Estimated by a model fitted to DFT

Calculations on Cl on C's site next to Sn on Si's site in 4H-SiC with ML-predicted HSE06 yield a binding energy (positive if they attract) (Cl_C(-1) + Sn_Si(0) → Cl_C–Sn_Si(-1)) of 0.38 eV.